| Compound | Space group | Case | Theory | Remark | Result |
|---|---|---|---|---|---|
| Ag2BeSnSe4 | I-4, No. 82 | missing beryllium atom, in the growth that favours it most | ML-r²SCAN with HSE06 band edges | further charges may be stable | ΔHf (EF = E_VBM + Eg/2) 0.89 eV |
| Cu2SiSe3 | Cc, No. 9 | hydrogen interstitial defect | an ML model of the study of a defect (r²SCAN, against HSE06's band edges) | further charges may be stable | energy of formation of the defect with the Fermi energy at the gap centre, in the growth limit that favours it 1.41 eV |
| C5H6N4O4 | P21/c, No. 14 | magnesium on the hydrogen site, in the growth that favours it most | ML-r²SCAN with HSE06 band edges | further charges may be stable | ΔHf (EF = E_VBM + Eg/2) 2.21 eV |
| InAl3Sb4 | P-43m, No. 215 | antimony self-interstitial, in the growth that favours it most | ML-r²SCAN+rVV10 with HSE06 band edges | further charges may be stable | ΔHf (EF = E_VBM + Eg/2) 3.18 eV |